{"formula": "monoclinic NbPd4Au", "sg": "C2/m", "xc": "ML-r2SCAN", "ε2 at 1.25 eV excluding the intraband (Drude) term": 39.4}
{"formula": "tetragonal Cu4Ag", "sg": "I4/m", "xc": "ML-r2SCAN", "ε2 at 1.25 eV excluding the intraband (Drude) term": 0.88}
{"formula": "rhombohedral Fe3CoAl", "sg": "R-3m", "xc": "ML-r2SCAN", "ε2 at 1.25 eV excluding the intraband (Drude) term": 21.1}
{"formula": "CaPt5", "sg": "F-43m", "xc": "ML-r2SCAN", "ε2 at 1.25 eV excluding the intraband (Drude) term": 42.8}
{"formula": "hexagonal YCo6Ge6", "sg": "P6/mmm", "xc": "ML-r2SCAN", "ε2 at 1.25 eV excluding the intraband (Drude) term": 28.4}
{"formula": "tetragonal Ca5NiAu4", "sg": "P4/mmm", "xc": "ML-r2SCAN", "ε2 at 1.25 eV excluding the intraband (Drude) term": 9.0}
{"formula": "Ni3CuZn2", "sg": "P4/mmm", "xc": "ML-r2SCAN", "ε2 at 1.25 eV excluding the intraband (Drude) term": 28.6}
{"formula": "tetragonal LaY2Mg", "sg": "P4mm", "xc": "ML-r2SCAN", "ε2 at 1.25 eV excluding the intraband (Drude) term": 30.4}
{"formula": "monoclinic V11MnCN5H2", "sg": "Cm", "xc": "ML-r2SCAN", "ε2 at 1.25 eV excluding the intraband (Drude) term": 38.1}
{"formula": "hexagonal Ti6AgSb2", "sg": "P-62m", "xc": "ML-r2SCAN", "ε2 at 1.25 eV excluding the intraband (Drude) term": 32.8}
{"formula": "triclinic ZnGa5Ni3Ir3", "sg": "P-1", "xc": "ML-r2SCAN", "ε2 at 1.25 eV excluding the intraband (Drude) term": 28.4}
{"formula": "orthorhombic Hf2TiRhSr2Tl3", "sg": "Amm2", "xc": "ML-r2SCAN", "ε2 at 1.25 eV excluding the intraband (Drude) term": 27.8}
{"formula": "Zr2Pt9Ag", "sg": "P4/mmm", "xc": "ML-r2SCAN", "ε2 at 1.25 eV excluding the intraband (Drude) term": 23.7}
{"formula": "Te3Pt4P4", "sg": "Immm", "xc": "ML-r2SCAN", "ε2 at 1.25 eV excluding the intraband (Drude) term": 22.9}
{"formula": "hexagonal Mg3Pd", "sg": "P6_3cm", "xc": "ML-r2SCAN", "ε2 at 1.25 eV excluding the intraband (Drude) term": 15.3}
{"formula": "orthorhombic HfSn3SbP", "sg": "Fddd", "xc": "ML-r2SCAN", "ε2 at 1.25 eV excluding the intraband (Drude) term": 44.9}